These calculated values have been blurred a little, so none is exact

formula; space group; case; functional; remark; result
Al2O3; C2/m; Zr migration by the interstitial mechanism, θ-phase, charge +4; approximate HSE06; "r2SCAN's barrier changed by +0.51 eV from the smaller supercell to the larger, so it may not be converged in the cell's size; In r2SCAN a form with the displaced host atom further from the guest, or the host further rearranged, lies up to 0.3 eV below the lowest compact form"; migration energy (Em) parallel to [0 1 0] 2.18 eV
monoclinic ZrO2; P21/c; Al on Zr's site next to Sc on Zr's site; approximate HSE06; the host may rearrange around Al_Zr–Sc_Zr(0); binding energy of the complex for (Al_Zr–Sc_Zr) (q = 0) formed from Al_Zr (q = 0) + Sc_Zr (q = 0) (energy cost of separating the pair) 1.58 eV
monoclinic HfO2; -; In_Hf–Li_i complex; approximate HSE06; -; E(+/0) - E_VBM 0.41 eV
β-Ga2O3; C2/m; N on O's site next to Sn on Ga's site; approximate HSE06; -; binding energy of the complex for Fermi energy at the conduction band edge (energy cost of separating the pair) 0.6 eV